Surrogate-model predictions for materials that may not exist (not first-principles results)

compound & theory & remark & result \\
\hline
Ru(0001) on NaTaO3(120) (orthorhombic perovskite structure) & ML-r2SCAN+rVV10 with HSE06 band edges & - & electron injection barrier 0.53 eV \\
Bi$_{2}$O$_{3}$ (010) [P2$_{1}$/c]/LaGaO$_{3}$ (001) [Pnma] heterointerface & ML-r2SCAN+rVV10 with HSE06 band edges & - & VBO (film − the substrate) 1.21 eV \\
amorphous Ba59Al41 oxide & ML-r2SCAN+rVV10 & a learned potential made the glass & density ρ 4.73 g/cm³ \\
glassy (SiO$_{2}$)$_{0.883}$(Ta$_{2}$O$_{5}$)$_{0.117}$ & an ML model of a learned potential & - & density ρ 3.22 g/cm³ \\
Mo$_{2}$N (001) [I4$_{1}$/amd]/NaBr (100) [Fm$\bar{3}$m] Schottky contact & ML-r2SCAN+rVV10 with HSE06 band edges & this method failed a lab check & electron injection barrier 0.93 eV \\
amorphous SiO2/HfO2 with an oxide layer of 75% Ta and 25% Gd & ML-DFT (r2SCAN) & a learned potential made the glass; this method failed a lab check; the HfO2 is largely crystalline & ΔV$_{th}$ -0.173 V \\
CdS (000$\bar{1}$) with a V$_{2}$H overlayer & ML-DFT (r2SCAN) & - & specific interface energy γ$_{i}$ -0.13 J m-2 \\
glassy Zn$_{11}$Ge$_{20}$Se$_{69}$ (at.%) & ML-r2SCAN with HSE06's shift & a learned potential made the glass; this method failed a lab check & estimated optical band gap (Tauc) 1.66 eV \\